# Estimates from a network trained on simulations for real and hypothetical materials (not calculations)

formula, space group, system, method, remark, result
orthorhombic GaCaLa₃SrO₈, "Amm2, #38", -, ML-HSE06, -, formation energy from the elements -3.1 eV/atom
RbNbTe3, C2221, -, ML-r2SCAN+rVV10, -, estimated band gap 0.0 eV
"Hf–Al–La–O glass (29.1 at.% Hf, 3.8 at.% Al, 1.4 at.% La and 65.8 at.% O)", -, -, ML-r2SCAN with HSE06's shift, a learned potential made the glass; this method failed a lab check, estimated Tauc-plot optical bandgap 5.5 eV
tetragonal MgLi₁₄Si₄, "I-42d, #122", -, ML-HSE06, -, estimated band gap 0.4 eV
rhombohedral AuCa₂N, "R-3m, #166", -, ML-r2SCAN+rVV10, -, conduction-band effective mass 0.23 m₀
orthorhombic LaAgO₃, "Cmmm, #65", -, ML-r2SCAN, -, estimated band gap 0.3 eV
CsPd2Te3, R-3m, Pd vacancy, ML-HSE06, further charges may be stable, acceptor ionization energy (0/-) 0.6 eV
P4/nmm SnO(001) on Fm-3m SrO(100), -, -, ML-r2SCAN+rVV10 with HSE06 band edges, -, VBM of SnO relative to SrO 0.8 eV
monoclinic Zr₆Ti₅Si₄Sn₆Mo, "P2₁/c, #14", -, ML-r2SCAN, -, Drude plasma energy ħΩ_p 2.2 eV
monoclinic SrZrP₂O₈, "C2/m, #12", -, ML-r2SCAN, -, conduction-band effective mass 2.0 m₀
"RbF(100)/AlAs(100) junction, coincidence cell 2", -, -, ML-r2SCAN+rVV10 with HSE06 band edges, -, VBM of RbF relative to AlAs -4.9 eV
monoclinic Sn₄Au₂Ag, "C2/m, #12", -, ML-r2SCAN, -, G 21 GPa
Pd(111)/brookite-type TiO₂(001) interface, -, -, ML-r2SCAN+rVV10 with HSE06 band edges, -, Schottky barrier Φ_n 1.1 eV
Hf8C4Bi3, C2/m, -, ML-r2SCAN+rVV10, -, formation energy from the elements -0.7 eV/atom
orthorhombic BaNa₄Si₃O₉, "Ama2, #40", -, ML-r2SCAN, -, effective mass of a hole (m*_h) 10 m₀
orthorhombic Co₂Hf₃, "Immm, #71", "Hfᵢ migration, path: the easiest", ML-r2SCAN on a learned potential's paths, -, migration barrier E_m 0.5 eV
orthorhombic Al₂GaIr₂CoHf₃, "Amm2, #38", -, ML-r2SCAN, -, Drude plasma energy ħΩ_p 2.9 eV
InGaAs₂(001)–LaB₆ interface, -, -, ML-r2SCAN, -, areal energy density of the interface 0.8 J m⁻²
amorphous Sb17Si17Te56S10, -, -, an ML model of a learned potential, -, density (d) 4.7 g/cc
monoclinic Ga₂Cd₃O₂Cl₄, "C2/m, #12", -, ML-HSEsol, -, estimated band gap 2.5 eV
tetragonal ZnPt₅Se, "P4/mmm, #123", "neutral vacant Pt site, platinum-rich environment", ML-r2SCAN, -, E_form 0.5 eV
rhombohedral ordered PtSn₀.₅Si₀.₅Se, "R3, #146", -, ML-r2SCAN+rVV10, -, bulk modulus B_0 134 GPa
Mg4AlSbTe4, I-4, -, ML-r2SCAN+rVV10, -, effective mass of a hole (m*_h) 1.2 m₀
tetragonal LaTiGa₃Si₂Ge₂Au, "P-4m2, #115", -, ML-r2SCAN, -, Drude plasma energy ħΩ_p 3.7 eV
monoclinic CuPtPd₄, "P2/m, #10", (211)-oriented surface, ML-r2SCAN, -, WF 5.2 eV
trigonal TiRhPbO₆, "P-31c, #163", -, ML-HSE06, -, estimated band gap 0.4 eV
Ge/Al0.1875Ga0.8125As0.25P0.75 on Al0.5Ga0.5As(001), -, -, ML-HSE06 + spin-orbit coupling, this method failed a lab check, CBM of Al₀.₁₈₇₅Ga₀.₈₁₂₅As₀.₂₅P₀.₇₅ relative to Ge 0.1 eV
"In–Y–W–P–O glass (14.6 at.% In, 8.2 at.% Y, 7.5 at.% W, 3.7 at.% P and 66 at.% O)", -, -, ML-r2SCAN+rVV10, a learned potential made the glass, mass per unit volume 6.1 g/cc
TiOs gate on a-ZrO₂, -, -, ML-r2SCAN, a learned potential made the glass, work of separation W_sep without relaxation 3.7 J m⁻²
orthorhombic U₃K₄O₁₀, "Cmmm, #65", -, ML-r2SCAN, -, mean linear CTE at 300 K 10 ppm/K
Ge–In₀.₅Al₀.₁₂₅Ga₀.₃₇₅As₀.₆₈₇₅P₀.₃₁₂₅ heterointerface on Si(001), -, -, ML-HSE06 + spin-orbit coupling, this method failed a lab check, CBM of In₀.₅Al₀.₁₂₅Ga₀.₃₇₅As₀.₆₈₇₅P₀.₃₁₂₅ relative to Ge -0.2 eV
Si₂CN₄(100) covered by Li(100), -, -, ML-r2SCAN+rVV10, this method failed a lab check, interface separation energy 1.6 J m⁻²